ML-r2SCAN+rVV10 predicts that AsOF (space group P21/c) has a hole mass of 1.99 m_e.
ML-r2SCAN+U+rVV10 gives V2TaSe12 (space group Ama2) a hole mass of 5.5 m_e.
ML-r2SCAN+rVV10 predicts that Ba₃Te₂S (space group P-3m1) has a hole mass of 0.77 m_e.
ML-r2SCAN+U gives Ca₆MnO₈ (space group Fm-3m) a hole mass of 2.70 m_e.
ML-r2SCAN+rVV10 gives C₁₂H₁₀S₁₂Pb₃ (space group C2/c) a hole mass of 4.7 m_e.
ML-r2SCAN+rVV10 predicts that AgSbS₂ (space group C2/c) has a hole mass of 1.14 m_e.
ML-r2SCAN, averaged at 300 K, over all directions gives MgTb2SnO6 (space group R3) a mean hole mass of 3.5 mₑ.
ML-HSE06 with spin-orbit coupling where it matters, averaged at 300 K, over all directions gives Al₃Si₂Ge₂N (space group P2₁) a mean hole mass in HSE06 of 0.38 mₑ.
ML-r2SCAN predicts that Rb3LuSi2O7 (space group P63/mmc) has a hole mass of 2.58 m_e.
ML-r2SCAN predicts that Rb₂PbHgO₄ (space group P2/m) has a hole mass of 1.73 m_e.
ML-r2SCAN+rVV10 gives KSm₂Ag₃Se₅ (space group Cmcm) a hole mass of 0.59 m_e.
ML-r2SCAN predicts that LaAu₃Lu₄O₁₂ (space group Im-3) has a hole mass of 2.39 m_e.
ML-r2SCAN+rVV10 gives PbThN₂ (space group R-3m) a hole mass of 0.46 m_e.
ML-r2SCAN+rVV10 predicts that Bi7AuAs8S24 (space group P1) has a hole mass of 2.20 m_e.
ML-r2SCAN+rVV10 predicts that DyMg₄Ta₄B₃O₂₀ (space group R3m) has a hole mass of 5.3 m_e.
ML-r2SCAN gives Sr₃UAl₂As₆ (space group C2/m) a hole mass of 1.18 m_e.